Output of a DFT surrogate for materials that may not exist (not calculations):

With ML-r2SCAN meta-GGA, we obtain for Pt12Y3Zn (P4/mmm) an estimated band gap of 0.00 eV.
With ML-r2SCAN+rVV10, we obtain for the (1 0 0) BH4P surface (Pmma) an ionization energy of 6.46 eV.
With ML-r2SCAN meta-GGA, we obtain for the manganese–indium anti-site defect pair in InMnP (P-62m) (charge: 0) an energy to exchange two nearby atoms of 0.91 eV.
Calculations on Ag6CoMo (P4/mmm) with ML-r2SCAN meta-GGA yield a formation energy of 0.26 eV per atom.
Calculations on PtGe2(110)/GdTaO4(010) with ML-r2SCAN+rVV10 (remark: this method failed a lab check) yield a work of separation of 0.49 J/m².
With ML-r2SCAN+rVV10 with HSE06 band edges, we obtain for the Sr(111)–Ca-ended CaSnO3(010) interface an electron barrier of -0.05 eV.
With ML-r2SCAN+U and HSE06, we obtain for F18GaInK3Ti4 (C2) a static dielectric constant of 11.4.
Calculations on AlCa2NaSe4 (P-1) with ML-r2SCAN meta-GGA (remark: without LO-TO splitting) yield a highest zone-center phonon of 383 cm⁻¹.
Calculations on Au2HfZn3 (P4/mmm) with ML-r2SCAN meta-GGA yield an estimated band gap of 0.00 eV.
Calculations on the tin–strontium anti-site defect pair in Ag4Sn13Sr3 (Pm-3n) (charge: 0) with ML-r2SCAN meta-GGA yield an energy to exchange two nearby atoms of 0.83 eV.
Calculations on the (112) surface of TaHf3 (I4/mmm) with an ML model of the study of adsorption in HSE06 (starting from r2SCAN+rVV10's structures) yield an adsorption energy of S by HSE06 of -3.63 eV.
With ML-r2SCAN meta-GGA, we obtain for the (20-21) EuGe3 surface (P63/mmc) a work function of 3.75 eV.
With ML-r2SCAN meta-GGA, we obtain for amorphous SiO2/HfO2 with an oxide layer of 50% Be and 50% V (remark: a learned potential made the glass; this method failed a lab check; the HfO2 is largely crystalline) a threshold shift of -0.007 V.
With ML-r2SCAN+rVV10 with HSE06 band edges, we obtain for the Cu(111)–ScPO4(100) interface an electron barrier of 2.10 eV.
With ML-r2SCAN meta-GGA, we obtain for the (1 0 0) facet of banalsite (Al4BaNa2O16Si4) (Iba2) (from the bulk band edges) an ionization energy of 7.64 eV.
With ML-r2SCAN+rVV10, we obtain for bilayer SbSe3 (remark: this method failed a lab check) a work of separation of 0.317 J/m².
Calculations on C on P's site in BaCuSi2P3 (P21/m) with ML-HSE06 hybrid DFT (remark: further charges may be stable) yield a transition level above valence band (0/-1) of 0.08 eV.
With ML-r2SCAN meta-GGA, we obtain for the (2 0 1) Fe4MgTe2 surface (Pnnm) a work function of 4.07 eV.
With ML-r2SCAN meta-GGA, we obtain for glassy ZnO–Al2O3–In2O3 (83 mol% ZnO, 8.8 mol% Al2O3, 8.2 mol% In2O3) (remark: a learned potential made the glass) a static dielectric constant of 12.2.
Calculations on C2CaRh2 (Fddd) with ML-r2SCAN meta-GGA yield a bulk modulus of 171 GPa.
Calculations on Mg2Zn (Pnnm) with ML-r2SCAN meta-GGA yield a formation energy of -0.03 eV per atom.
Calculations on BeHg4S5 (I-4) with ML-GW (G0W0@r2SCAN) yield an estimated band gap of 1.08 eV.
With ML-r2SCAN+rVV10, we obtain for Cd2Hg2Te5Zn (C2) (temperature: 300) a mean lattice thermal conductivity with one isotope of each element at 300 K by the Boltzmann equation in r2SCAN of 0.78 W/(m K).
With ML-r2SCAN, from the Fermi surface, we obtain for Ag4CaReSr2W2 (P2/c) a mean plasma frequency of 3.25 eV.
With ML-r2SCAN with HSE06 band edges, we obtain for a dysprosium-for-lanthanum substitution in La4O12Zr3 (P1) (in the growth that favours it most) (remark: further charges may be stable) a formation energy with Fermi level in mid gap of 0.05 eV.
Calculations on the Co(0001)–WO2(100) interface with ML-r2SCAN+rVV10 (remark: this method failed a lab check) yield a work of separation of 2.11 J/m².
Calculations on Br2MnN2 (C2/m) (at 300 K) with ML-r2SCAN meta-GGA yield an isotopically pure lattice thermal conductivity of 2.04 W/(m K).
With ML-r2SCAN meta-GGA, we obtain for As6Mg4N12Se (I-43m) (remark: without LO-TO splitting) a highest zone-center phonon of 939 cm⁻¹.
Calculations on the (1 1 0) facet of Ca2As2O7 (calcium pyroarsenate) (P-1) with ML-r2SCAN meta-GGA yield an ionization energy of 7.26 eV.
Calculations on the (-1 1 1) C18H15Cl6NO5 surface (P1) with ML-r2SCAN+rVV10 yield an ionization energy of 5.79 eV.
Calculations on an amorphous SiO2/HfO2 gate stack with 75% V–25% Ho oxide dipole layer with ML-r2SCAN meta-GGA (remark: a learned potential made the glass; this method failed a lab check; the HfO2 is largely crystalline) yield a threshold shift of -0.195 V.
With ML-r2SCAN+rVV10, we obtain for Al3Br16Cl8Ta3 (P-1) a hole mass of 8.6 m_e.